Estimates for ideal, clean interfaces

- orthorhombic Zr2Se(110) on cubic FeNi3(110): ML-estimated r²SCAN+rVV10 work of separation 4.1 J/m²
- β′-TaRu(111) on bcc Li(110): ML-estimated r²SCAN+rVV10 work of separation 2.8 J/m²
- hexagonal Zr3Al3C5(0001) on rhombohedral Ni3Se2(11-20): ML-estimated r²SCAN+rVV10 work of separation 3.4 J/m²
- CrB-type TaB(001) on tetragonal Sr4As2O(001): ML-estimated r²SCAN+rVV10 (remark: this method failed a lab check: work of separation) work of separation 1.2 J/m²
- orthorhombic ScAlN2(110) [wurtzite (10-10)] on orthorhombic BaBr2(100): ML-estimated r²SCAN+rVV10 work of separation 0.7 J/m²
- β-Mo2N(001) on hexagonal Mg(10-10): ML-estimated r²SCAN+rVV10 work of separation 2.6 J/m²
- cubic AuZn(100) on hexagonal Mg(10-10): ML-estimated r²SCAN+rVV10 work of separation 2.4 J/m²
- Pm-3m K3AuO(100) on R-3 BaSnF6(10-10): ML-estimated r²SCAN+rVV10 work of separation 0.5 J/m²
- tetragonal Sr2Nb5O9(001) on tetragonal TaP(001): ML-estimated r²SCAN+rVV10 work of separation 2.4 J/m²
- D03 Fe3Al(100) on cubic PmPo(100): ML-estimated r²SCAN+rVV10 work of separation 2 J/m²
- orthorhombic YSi(010) on fcc Ni(111): ML-estimated r²SCAN+rVV10 work of separation 2.9 J/m²
- cubic LaMg(100) on δ-Ni2Si(100): ML-estimated r²SCAN+rVV10 work of separation 3.3 J/m²
- hexagonal Sm(0001) on monoclinic Sc2Si2O7(010): ML-estimated r²SCAN+rVV10 (remark: this method failed a lab check: work of separation) work of separation 1.6 J/m²
- P4/mmm K2PtCl4(111) on R-3m MgCN2(01-12): ML-estimated r²SCAN+rVV10 work of separation 0.3 J/m²
- cubic CoSi2(110) on β-NaN3(01-12): ML-estimated r²SCAN+rVV10 (remark: this method failed a lab check: work of separation) work of separation 0.5 J/m²
- I41md TaAs(103) on Pm-3m YMg(110): ML-estimated r²SCAN+rVV10 work of separation 2.4 J/m²
- half-Heusler LiAlSi(110) on tetragonal CuInSe2(110): ML-estimated r²SCAN+rVV10 work of separation 1.6 J/m²
- P6422 TaSi2(10-11) on Im-3m Nb(111): ML-estimated r²SCAN+rVV10 work of separation 4.7 J/m²
- rhombohedral MgCN2(01-12) on monoclinic HfO2(10-1): ML-estimated r²SCAN+rVV10 work of separation 1.5 J/m²
- cubic LuMg(110) on cubic MgPd(100): ML-estimated r²SCAN+rVV10 work of separation 4 J/m²
- Sr(001) on a MoN(0001) (δ-MoN type) substrate: ML-estimated r²SCAN+rVV10 (remark: this method has passed no lab check, and failed one on pairs that react) work of separation 2.5 J/m²
- Pnma ZrGe(001) on C2221 Y3TaO7(010): ML-estimated r²SCAN+rVV10 (remark: this method failed a lab check: work of separation) work of separation 1.4 J/m²
- hexagonal TaSi2(10-11) on orthorhombic Nb2C(100): ML-estimated r²SCAN+rVV10 work of separation 4.3 J/m²
- RuAl(110) on Ta3N5(110) (pseudobrookite structure): ML-estimated r²SCAN+rVV10 (remark: this method failed its lab check) work of separation 2.3 J/m²
- L12 VIr3(111) on hexagonal Re(10-10): ML-estimated r²SCAN+rVV10 work of separation 6.2 J/m²
- tetragonal NaMgAs(001) on rhombohedral Ca2AsI(10-14): ML-estimated r²SCAN+rVV10 work of separation 0.7 J/m²
- rhombohedral CuRhO2(01-12) on cubic SiC2N4(100): ML-estimated r²SCAN+rVV10 work of separation 1 J/m²
- Au(001) on an AlPO4(10−12) (berlinite type) substrate: ML-estimated r²SCAN+rVV10 (remark: this method failed a lab check: a work of adhesion's change between two substrates) work of separation 0.4 J/m²
- rutile RuO2(110) on cubic RbCaF3(100): ML-estimated r²SCAN+rVV10 (remark: this method failed a lab check: work of separation) work of separation 1.2 J/m²
- P-4m2 InGaP2(112) [zincblende (110)] on R-3 CaSnO3(10-14): ML-estimated r²SCAN+rVV10 work of separation 1.4 J/m²
- cubic Ir(111) on hexagonal Sm(0001): ML-estimated r²SCAN+rVV10 work of separation 4.4 J/m²
- Fd-3m LaRh2(110) on Pnma GdGaO3(100): ML-estimated r²SCAN+rVV10 (remark: this method failed a lab check: work of separation) work of separation 2.2 J/m²